A fitted model's guesses for real and hypothetical materials (not first-principles results).

When BL MnS is calculated with ML-r2SCAN+rVV10 (remark: this method failed a lab check), the work of separation is 0.381 J/m².
We ran an ML model of a dielectric-dependent hybrid+SOC on β-(Al₀.₃₇₅Ga₀.₆₂₅)₂O₃/β-Al₁.₅In₀.₂₅Ga₀.₂₅O₃ on β-Al₀.₅Ga₁.₅O₃(2̄01) (remark: this method failed a lab check) and found that its electron barrier from the first layer into the second is 0.41 eV.
When orthorhombic Zn₃Ta₂Se₃ (space group #26) is calculated with ML-r2SCAN meta-GGA, the plasma frequency is 2.31 eV.
We ran ML-r2SCANh on orthorhombic AlGe₂O₅ (space group #63) and found that its energy of formation is -2.07 eV/atom.